Read every value below as a machine-learned estimate of what the stated method would give, not as a calculation or measurement. Some random noise has been added.

In estimated r²SCAN, the relaxed separation energy per unit area associated with a film of Mo(110) on CrB-structured NbB(111) with 2.9 N atoms per square nanometre at the interface (remark: not checked against measurements) is 4.0 J/m2.
Entry for an interstitial sulfur atom complexed with a fluorine atom occupying an oxygen lattice site in quartz (SiO2) (P3_221, trigonal): estimated HSE06 binding energy (positive if they attract) (between neutral defects) = about 3.7 eV.
Estimated HSE06 E$_b$ for neutral defects (> 0 is attractive) for Co on Ge's site next to interstitial Ta in diamond-cubic Ge (Fd-3m): 2.6 eV.
Estimated r²SCAN predicts the segregation energy (minimum dopant energy over interface sites minus its energy within the semiconductor) for an extra S atom between lattice sites at an interface site in the Ta$_5$Si$_3$/SiGe(001) stack (remark: an idealized interface) to be -4.01 eV.
As for Mo(110) in contact with CrB-structured NbB(111) across an interface containing F impurities at 1.3e15 cm⁻² (remark: not checked against measurements), the impurity-modified work of separation with estimated r²SCAN comes out at 1.0 J/m2.
This section concerns an overlayer of Pt(111) on rhenium trioxide-structured ReO$_3$(110) with Cl at 0.83 monolayer coverage at the buried interface (remark: this method has passed no lab check, and failed one on pairs that react), whose relaxed interfacial work of separation in estimated r2SCAN+rVV10 is 0.7 J/m2.
Within estimated r2SCAN+rVV10, the film-substrate work of separation (including relaxation, with the impurity remaining on the surface where it is more stable) for the Ni(111)/bixbyite-structured Y$_2$O$_3$(110) interface after the addition of 8.8e14 atoms/cm² of Cl (remark: this method failed a lab check: a work of adhesion's change between two substrates) comes to 0.7 J/m2.
With the estimated HSE06 functional, the E_bind for neutral pair from neutral constituents (energy released on pairing) for vanadium on Si's site next to interstitial Zn in diamond cubic Si (Fd-3m) works out to 1.4 eV.
With the estimated HSE06 functional, the total complex binding energy (summed formation energies of the neutral constituents minus that of the neutral cluster) for a complex of one vacancy and three In and one Te on adjoining lattice sites in Ge works out to 5.03 eV.
For the N interstitial at an interface site in the FeGe/Ge(110) stack (remark: an idealized interface), the estimated r²SCAN minimum segregation energy (interface minus semiconductor interior, at the most favourable site) is -2.1 eV.
With exchange and correlation described by estimated HSE06, the binding energy (positive if they attract) (between neutral defects) for the Mo_{Zn}–N_{i} pair in zincblende zinc monosulfide (F-43m, No. 216) is 4.8 eV.
In this work, the binding energy Eb for neutral pair from neutral constituents (> 0 is attractive) for Pt on Ge's site next to interstitial Ag in zinc-blende SiGe (F-43m, an ordered alloy) at the estimated HSE06 level is 1.5 eV.
